| compound | theory | remark | eWF [eV] |
|---|---|---|---|
| largely disordered AgMo on amorphous ZrO2 | ML-r2SCAN | a learned potential made the glass; this method failed a lab check | 3.9 |
| CrHf on amorphous ZrO2 | ML-r2SCAN | a learned potential made the glass; this method failed a lab check | 3.7 |
| Cu/a-HfSiO4 gate stack | ML-r2SCAN | a learned potential made the glass; this method failed a lab check | 4.3 |
| AgAu/a-ZrO2 gate stack | ML-r2SCAN | a learned potential made the glass; this method failed a lab check | 4.4 |
| Pd3Ta/a-HfSiO4 gate stack, with 7 interfacial O atoms per nm² | ML-r2SCAN | a learned potential made the glass; this method failed a lab check | 5.6 |
| crystalline WZrN2 on amorphous HfO2 with 4.5 O/nm² between them | ML-r2SCAN | a learned potential made the glass; this method failed a lab check | 4.4 |
| IrPd/a-Al2O3 gate stack, with 7 interfacial O atoms per nm² | ML-r2SCAN | a learned potential made the glass; this method failed a lab check | 6.4 |
| crystalline W3MoC4/a-HfO2 gate stack, with 7 interfacial O atoms per nm² | ML-r2SCAN | a learned potential made the glass; this method failed a lab check | 4.5 |
| Mo3Y/a-Al2O3 gate stack, with 2 interfacial O atoms per nm² | ML-r2SCAN | a learned potential made the glass; this method failed a lab check | 3.5 |
| Si3Mg/a-SiO2 gate stack | ML-r2SCAN | a learned potential made the glass; this method failed a lab check | 3.5 |
| largely disordered AuTl/a-ZrO2 gate stack | ML-r2SCAN | a learned potential made the glass; this method failed a lab check | 4.1 |
| Co3Cu/a-ZrO2 gate stack | ML-r2SCAN | a learned potential made the glass; this method failed a lab check | 4.3 |
| WZr on amorphous HfO2 with 2 O/nm² between them | ML-r2SCAN | a learned potential made the glass; this method failed a lab check | 3.6 |
| crystalline AuPt on amorphous HfO2 | ML-r2SCAN | a learned potential made the glass; this method failed a lab check | 5.3 |
| PbRe/a-HfO2 gate stack | ML-r2SCAN | a learned potential made the glass; this method failed a lab check | 4.2 |
| PtCr/a-ZrO2 gate stack, with 4.5 interfacial O atoms per nm² | ML-r2SCAN | a learned potential made the glass; this method failed a lab check | 4.8 |
| Zr3Pd/a-ZrO2 gate stack | ML-r2SCAN | a learned potential made the glass; this method failed a lab check | 3.7 |
| crystalline W3TaN4/a-HfO2 gate stack, with 7 interfacial O atoms per nm² | ML-r2SCAN | a learned potential made the glass; this method failed a lab check | 5.2 |
| W3Cr/a-HfSiO4 gate stack | ML-r2SCAN | a learned potential made the glass; this method failed a lab check | 4.2 |
| NbSb/a-HfO2 gate stack, with 7 interfacial O atoms per nm² | ML-r2SCAN | a learned potential made the glass; this method failed a lab check | 4.6 |
| BeTa/a-ZrO2 gate stack | ML-r2SCAN | a learned potential made the glass; this method failed a lab check | 3.9 |
| Sr3Ru/a-ZrO2 gate stack | ML-r2SCAN | a learned potential made the glass; this method failed a lab check | 3.5 |
| largely disordered ScSr on amorphous Al2O3 with 2 O/nm² between them | ML-r2SCAN | a learned potential made the glass; this method failed a lab check | 3.1 |
| crystalline PtScN2 on amorphous Al2O3 with 4.5 O/nm² between them | ML-r2SCAN | a learned potential made the glass; this method failed a lab check | 5.1 |